Ca6U2Ga3Ag5Te12Se6 [P1], neutral Ag vacancy, Ag-rich by ML-r2SCAN+rVV10 → formation energy 0.52 eV
RbCr3S5 [C2/m], Vac(S)⁰, μ_S at the S-rich limit by ML-r2SCAN+rVV10 → formation energy 3.14 eV
Chevrel-phase DyMo6Se8, Vac(Se)⁰, μ_Se at the Se-rich limit by ML-r2SCAN+rVV10 → formation energy 3.05 eV
Ir2AlB2 [Cmmm], neutral B vacancy, B-rich by ML-r2SCAN → formation energy -0.78 eV
Mn5Al2Si3 [Cmmm], Vac(Si)⁰, μ_Si at the Si-rich limit by ML-r2SCAN → formation energy 1.89 eV
Sr2LaTa3O11 [Immm], Vac(Ta)⁰, μ_Ta at the Ta-rich limit by ML-r2SCAN → formation energy 15.30 eV
C3H5NO2SMg [P212121], Vac(C)⁰, μ_C at the C-rich limit by ML-r2SCAN+rVV10 → formation energy 0.61 eV
Ta2VC3 [C2/m], Va(Ta)⁰, μ_Ta at the Ta-rich limit by ML-r2SCAN → formation energy 3.75 eV